Calculated results with some random noise added

{"compound": "beta-Ga2O3", "space_group": "C2/m", "system": "N on O's site next to Ti on Ga's site", "method": "approximate HSE06", "remark": "N_O–Ti_Ga(+5) may not be converged; the host may rearrange around N_O–Ti_Ga(+5)", "Fermi-level-dependent binding energy at the host's own trapped hole's level [eV]": -1.87}
{"compound": "4H-SiC", "system": "As replacing a Si atom paired with P on the C site", "method": "approximate HSE06", "remark": "As_Si–P_C(+2) can rearrange into a lower defect", "defect-pair binding energy for As_Si(+1) + P_C(+1) → As_Si–P_C(+2) [eV]": -0.32}
{"compound": "low quartz (SiO2)", "system": "Hf on Si's site", "method": "approximate HSE06", "remark": "at or just beyond a band edge in HSE06", "E_C − ε(0/-1) [eV]": -0.27}
{"compound": "wurtzite GaN", "system": "Be_Ga-P_N complex", "method": "approximate HSE06", "remark": "Be_Ga–P_N(+5) can rearrange into a lower defect; Be_Ga–P_N(+5) has rearranged away from the named sites; Be_Ga–P_N(+5) may not be converged; Be_Ga–P_N can rearrange into a lower defect", "binding energy (positive if they attract) (Fermi level at the valence band's top) [eV]": 3.4}
{"compound": "silicon", "system": "complex of a single Sn atom replacing Si and Te occupying one Si site at nearest-neighbour separation", "method": "approximate HSE06", "neutral complex dissociation energy [eV]": 0.36}
{"compound": "rutile GeO2", "space_group": "P42/mnm", "system": "As substituting for Ge next to a Ga atom occupying a Ge site", "method": "approximate HSE06", "binding energy (positive if they attract) (As_Ge(+1) + Ga_Ge(-1) → As_Ge–Ga_Ge(0)) [eV]": 0.32}
{"compound": "wurtzite AlN", "system": "nearest-neighbor pair of an Y_Al substitution and B in place of one Al atom", "method": "approximate HSE06", "+1/0 thermodynamic level (from VBM) [eV]": 0.85}
{"compound": "Hf0.5Zr0.5O2 in hafnia's polar orthorhombic form, with Hf and Zr in alternate (001) planes", "system": "Sr_Hf substitution beside a Ga atom occupying a Hf site", "method": "approximate HSE06", "binding energy (positive if they attract) (Ga_Hf(-1) + Sr_Hf(-2) → Ga_Hf–Sr_Hf(-3)) [eV]": 0.03}
{"compound": "germanium", "system": "Ga substituting for Ge paired with Sb in place of one Ge atom", "method": "approximate HSE06", "stabilization energy of the pair in Ga_Ge(-1) + Sb_Ge(+1) → Ga_Ge–Sb_Ge(0) [eV]": 0.63}
{"compound": "ZB GaAs", "system": "Mg replacing a Ga atom paired with a Si_Ga substitution", "method": "approximate HSE06", "binding energy for all-neutral constituents [eV]": 1.33}
{"compound": "Al2O3", "space_group": "C2/m", "system": "Zn substituting Al and migrating via a Al vacancy carrying total charge -4, θ-phase", "method": "approximate r2SCAN", "remark": "The guest and the vacancy have formal charges of one sign, so they may repel, and be kept together only by the definition", "migration energy (along [0 1 0]) [eV]": 2.04}
{"compound": "bixbyite In2O3", "system": "complex of Ti on the In site and an extra, interstitial O atom", "method": "approximate HSE06", "transition level below conduction band (+2/+1) [eV]": 1.78}
{"compound": "hafnon (HfSiO4)", "system": "single Al atom replacing Si immediately neighbouring Ti substituting for Hf", "method": "approximate HSE06", "binding energy for all-neutral constituents [eV]": -0.11}
{"compound": "m-HfO2", "system": "single Y atom replacing Hf with Zr occupying one Hf site as its nearest neighbour", "method": "approximate HSE06", "E_B (neutral) [eV]": 0.9}
{"compound": "zinc-blende SiGe", "space_group": "F-43m", "system": "empty Ge lattice site immediately neighbouring an empty Si lattice site, an ordered alloy", "method": "approximate HSE06", "remark": "v_Ge–v_Si can rearrange into a lower defect; v_Ge(-2) can rearrange into a lower defect", "complex binding energy, v_Ge(-2) + v_Si(-1) → v_Ge–v_Si(-3) [eV]": 1.7}
{"compound": "baddeleyite (ZrO2)", "system": "N on O's site next to Si on Zr's site", "method": "approximate HSE06", "remark": "the host may rearrange around N_O–Si_Zr(+7); N_O–Si_Zr(+7) may not be converged", "pair binding energy for a Fermi level at the host's own trapped hole's level [eV]": 1.9}
{"compound": "tungstenite (WS2)", "space_group": "P63/mmc", "system": "1NN complex of a vacancy on the W sublattice with the O-on-S substitution", "method": "approximate HSE06", "remark": "O_S–v_W(-3) may not be converged; v_W(-3) may not be converged", "fixed-charge binding energy (q = -3) [eV]": 0.69}
{"compound": "InGaZnO4", "space_group": "P2/m", "system": "W on In's site next to Zn on Ga's site, an ordered alloy", "method": "approximate HSE06", "transition level above valence band (+2/+1) [eV]": 2.63}
{"compound": "CuAu-I ordered InGaAs2", "space_group": "P-4m2", "system": "C occupying one As site and a single Zn atom replacing Ga on neighbouring sites, an ordered alloy", "method": "approximate HSE06", "remark": "at or just beyond a band edge in HSE06", "transition level above valence band (-1/-2) [eV]": -0.03}
{"compound": "BN", "space_group": "F-43m", "system": "Si_B-V_N pair", "method": "approximate HSE06", "+2/+1 level relative to the VBM [eV]": 2.88}
{"compound": "rutile TiO2", "space_group": "P42/mnm", "system": "Al-on-Ti substitution and one F atom in place of a host O atom on neighbouring sites", "method": "approximate HSE06", "remark": "sensitive to the host's soft mode", "binding energy in the neutral charge state [eV]": 3.35}
{"compound": "zircon, ZrSiO4", "system": "1NN complex of P on the Si sublattice with substitutional Y on the Zr site", "method": "approximate HSE06", "fixed-charge binding energy for P_Si(+1) + Y_Zr(0) → P_Si–Y_Zr(+1) [eV]": 0.12}
{"compound": "tetragonal SrTiO3", "system": "Al_Ti substitutional defect with a single Sr vacancy as its nearest neighbour", "method": "approximate HSE06", "remark": "sensitive to the host's soft mode; the perfect host can distort, which the reference lacks", "fixed-charge binding energy (q = -3) [eV]": 0.03}
{"compound": "hexagonal La2O3", "system": "complex of the La vacancy and a vacant O site", "method": "approximate HSE06", "remark": "the host may rearrange around v_La–v_O(+2); a lower state of v_La–v_O(+2) may be missing; the host may rearrange around v_La–v_O(+1)", "position of the +2/+1 level above the VBM [eV]": 0.45}
{"compound": "bulk 2H-MoS2", "system": "H_i defect next to the Se_S substitutional defect", "method": "approximate HSE06", "binding energy in the neutral charge state [eV]": 0.04}
{"compound": "diamond", "system": "one S atom in place of a host C atom directly beside the Sn-on-C substitution", "method": "approximate HSE06", "remark": "S_C–Sn_C(0) has rearranged away from the named sites; the host may rearrange around S_C–Sn_C(0); S_C–Sn_C(0) may not be converged", "energy released by the reaction S_C(0) + Sn_C(0) → S_C–Sn_C(0) [eV]": 0.11}
{"compound": "fluorite CaF2", "system": "complex of oxygen in place of one fluorine atom and a calcium vacancy", "method": "approximate HSE06", "remark": "O_F–v_Ca(+1) can rearrange into a lower defect; the host may rearrange around O_F–v_Ca(+1); O_F–v_Ca can rearrange into a lower defect", "energy of the +2/+1 transition above the valence band top [eV]": 0.85}
{"compound": "rutile SnO2", "system": "interstitial La in the +3 charge state", "method": "approximate r2SCAN", "remark": "The lowest form's or the saddle's largest moves, in the smaller cell and then in HSE06, add up to over 0.8 Å, so HSE06's value is less sure", "migration barrier (in all three dimensions) [eV]": 2.45}